Machine-learning estimates, not calculations

compound, functional, remark, work of separation [J/m2]
I4/mmm MoSi2(110) on Fm-3m NaF(100), ML-predicted r²SCAN+rVV10, this method failed a lab check: work of separation, 0.56
Fm-3m Ir2P(110) on Fm-3m Co2MnGe(111), ML-predicted r²SCAN+rVV10, -, 4.24
P63/mmc Be(10-10) on P6/mmm CoSn(0001), ML-predicted r²SCAN+rVV10, -, 4.23
I222 Ag2BaSnSe4(001) on Pnma GeSe(100), ML-predicted r²SCAN+rVV10, -, 0.32
MoGe2(100)/rhombohedral Ga2O3(0001), ML-predicted r²SCAN+rVV10, this method failed a lab check: work of separation, 1.25
NdCd(111)/MgAu(100), ML-predicted r²SCAN+rVV10, -, 2.24
β-Co(110)/OsSb2(010), ML-predicted r²SCAN+rVV10, this method failed a lab check: work of separation, 2.15
CoB(210)/Nb4O5(100), ML-predicted r²SCAN+rVV10, -, 3.58
P63/mmc Ru2B3(10-12) on P4/mmm NbRu(101), ML-predicted r²SCAN+rVV10, -, 5.49
Au(001)/ilmenite-type MgTiO3(0001) interface, ML-predicted r²SCAN+rVV10, this method failed a lab check: a work of adhesion's change between two substrates, 0.83
LiTl(110)/PtCoO2(01-12), ML-predicted r²SCAN+rVV10, -, 2.27
TiB2(10-11)/monoclinic Ga2O3(100), ML-predicted r²SCAN+rVV10, this method failed a lab check: work of separation, 1.15
Pm-3m ZrRh3(100) on P63/mcm Hf5Al3N(10-10), ML-predicted r²SCAN+rVV10, -, 5.51
I41/amd Sn(110) on Cmcm Zr3AlN(001), ML-predicted r²SCAN+rVV10, -, 2.24
FePt(001)/BAs(110), ML-predicted r²SCAN+rVV10, this method failed a lab check: work of separation, 3.32
XeF3(10-1)/BaSe3(100), ML-predicted r²SCAN+rVV10, -, 1.49